Estimates for ideal, clean interfaces

Task: estimate the estimated r2SCAN+rVV10 result for the Sr (001)–TiSi-terminated Ti₅Si₃ (101̄1) interface (remark: this method has passed no lab check, and failed one on pairs that react).
Answer: work of separation 1.75 J/m²

Q: What does estimated r2SCAN+rVV10 give for hexagonal MnTe (101̄2) on rhombohedral KErS₂ (101̄1)?
A: The work of separation is 0.5 J/m².

Q: What does estimated r2SCAN+rVV10 give for cubic LiAlGe (110) on cubic Cs₂ZrCl₆ (110)?
A: The work of separation is 0.27 J/m².

Q: What does estimated r2SCAN+rVV10 give for cubic Cs (110) on tetragonal Pd₄S (001)?
A: The work of separation is 1.38 J/m².

Task: estimate the estimated r2SCAN+rVV10 result for tetragonal In (101) on orthorhombic MgB₇ (001) (remark: this method failed a lab check: work of separation).
Answer: work of separation 1.84 J/m²

Q: What does estimated r2SCAN+rVV10 give for cubic Co₂FeAl (111) on cubic CdO (100) (remark: this method failed a lab check: work of separation)?
A: The work of separation is 2.28 J/m².

Q: What does estimated r2SCAN+rVV10 give for cubic CuS₂ (100) on orthorhombic PdSe₂ (001) (remark: this method failed a lab check: work of separation)?
A: The work of separation is 0.44 J/m².

Task: estimate the estimated r2SCAN+rVV10 result for cubic BaO (100) on cubic ZrOS (110).
Answer: work of separation 0.98 J/m²

Task: estimate the estimated r2SCAN+rVV10 result for R3m NiS(11-20) on R-3 ZnSnF6(01-12) (remark: this method failed a lab check: work of separation).
Answer: work of separation 0.49 J/m²

Task: estimate the estimated r2SCAN+rVV10 result for cubic ThRh₃ (110) on cubic PtSn₂ (110).
Answer: work of separation 3.36 J/m²

Task: estimate the estimated r2SCAN+rVV10 result for cubic PaIr₃ (100) on monoclinic BiS₂ (101̄) (remark: this method failed a lab check: work of separation).
Answer: work of separation 3.24 J/m²

Q: What does estimated r2SCAN+rVV10 give for cubic LiTl (100) on cubic K₂SnCl₆ (100) (remark: this method failed a lab check: work of separation)?
A: The work of separation is 1.31 J/m².